Machine-learned estimates follow: all values approximate what the named method would give, and none is a calculation or measurement. Some random noise has been added.

Checked the ML-r2SCAN+rVV10 work of separation after relaxation for a film of Au(111) on rutile-structured RuO2(100) with O at an areal density of 8.2 nm^-2 at the interface (remark: this method has passed no lab check, and failed one on pairs that react) and got 1.3 J m-2.
Applied to interstitial Nb next to interstitial vanadium in bixbyite In2O3 (Ia-3), ML-HSE06 gives the E_b for neutral defects (energy cost of separating the pair) as 0.81 eV.
For an interstitial Zr atom where a-Al2Mg2O5 meets Si(001) (remark: an idealized interface; a learned potential made the glass), the dopant segregation energy (positive if the dopant prefers the semiconductor interior to every interface site) at the ML-r2SCAN level of theory is -0.3 eV.
As for the Vac_P–Pd_In center in ZB InP, the binding energy (positive if they attract) (between neutral defects) with ML-HSE06 comes out at 1.1 eV.
This section concerns the RuAl(110)/fluorite-structured CaF2(110) junction incorporating F at 0.33 monolayer coverage (remark: not checked against measurements), whose film-substrate work of separation (including relaxation, with the impurity remaining on the surface where it is more stable) in ML-r2SCAN is 0.63 J m-2.
Within ML-HSE06, the binding energy E_b (neutral pair from neutral constituents, isolated defects minus complex) for substitutional nickel complexed with a hafnium interstitial defect (Ni_{Si}–Hf_{i}) in Si-I comes to about 2.6 eV.
Applied to the sulfur–niobium complex (S_{O}–Nb_{i}) in hexagonal La2O3, ML-HSE06 gives the association energy for neutral defects (energy released on pairing) as about 0.3 eV.
Density functional theory with ML-r2SCAN puts the energy of segregation (dopant at the optimal interface site minus dopant in the semiconductor) for substitutional Se located at the SiGe(001)/LaGe (relaxed from COD 7222537) boundary (remark: an idealized interface) at -1.8 eV.
When a single C interstitial at the junction of VIr and Si(111) (remark: an idealized interface) is treated with ML-r2SCAN, the segregation energy (negative when the best interface site is more stable than a site inside the semiconductor) is -2.2 eV.
For Li at an interstitial site paired with a C substitutional in Ge, the pair binding energy (neutral defects, positive if bound) expected from ML-HSE06 is 0.0 eV.
For Ag on Ge's site next to Br on Si's site in zinc-blende SiGe (F-43m, an ordered alloy), the binding energy (positive if they attract) (between neutral defects) expected from ML-HSE06 is 2.4 eV.
For a Na_In-Mn_i pair in bixbyite In2O3 (Ia-3), the E_bind for neutral defects (> 0 is attractive) expected from ML-HSE06 is 4.8 eV.
Result for the (H_i + Pt_i) complex in diamond-cubic germanium, ML-HSE06 level, pair binding energy (neutral pair from neutral constituents, energy cost of separating the pair): 1.40 eV.
The pair binding energy for neutral pair from neutral constituents (energy cost of separating the pair) obtained with ML-HSE06 for the N_{i}–B_{i} complex in cubic In2O3 is 3.6 eV.
In this work, the work of separation after relaxation for the Na(110)/ruthenium diboride-structured OsB2(110) interface with 5.4 atoms of O per square nanometre (remark: this method has passed no lab check, and failed one on pairs that react) at the ML-r2SCAN+rVV10 level is 2.1 J m-2.
For Sn-terminated 211 MAX-structured Zr2SnC(0001) coated with Pb(001), with 7.3 atoms/nm² of C at the boundary (remark: this method has passed no lab check, and failed one on pairs that react), the ML-r2SCAN+rVV10 relaxed film-substrate work of separation is about 1.0 J m-2.
Using ML-HSE06, we find that the binding energy E_b (positive if bound) for neutral defects for the Bᵢ–Ba_Si pair in zinc-blende Si₀.₅Ge₀.₅ (an ordered alloy) is 2.6 eV.
